Values estimated by a neural network for real and hypothetical materials

| compound | symmetry | case | method | remark | result |
|---|---|---|---|---|---|
| ZnCu2SiSe2S2 | C2 | silicon-site aluminum, growth conditions most conducive to defect formation | ML-r2SCAN with HSE06 band edges | further charges may be stable | formation energy (E_F = E_g/2) 0.1 eV |
| SrBa2Te3 | Fddd | - | ML-r2SCAN+rVV10 | - | hole effective mass 0.7 m₀ |
| YLi3O2 | I4/mmm | (101) facet | ML-r2SCAN+rVV10 | - | work function 2.5 eV |
| Al3PdEr2 | P-3 | - | ML-DFT (PBEsol) | - | formation energy per atom -0.7 eV atom⁻¹ |